{"formula": "Sr3Ni2Ga3", "sg": "R3m", "xc": "ML-r²SCAN", "predicted bandgap energy [eV]": 0.00}
{"formula": "Ca2Sc2Si2O", "sg": "I4/mmm", "xc": "ML-r²SCAN", "predicted bandgap energy [eV]": 0.00}
{"formula": "La3Al9Ni7Pd9Pt2", "sg": "P4mm", "xc": "ML-r²SCAN", "predicted bandgap energy [eV]": 0.00}
{"formula": "Sr3Ge2P2", "sg": "P21/m", "xc": "ML-r²SCAN+rVV10", "predicted bandgap energy [eV]": 0.00}